{"formula": "cubic TbHg(100) on α-Li3N(10-10)", "xc": "ML-r2SCAN+rVV10 with HSE06 band edges", "remark": "this method failed a lab check; 4f levels left out", "Schottky barrier Φn [eV]": 0.0}